Machine-learning estimates for real and hypothetical materials (not calculations)

compound & symmetry & functional & predicted VBM–CBM gap [eV] \\
\hline
Sr2Sc2O5 & Cm & ML-DFT-r2SCAN & 3.63 \\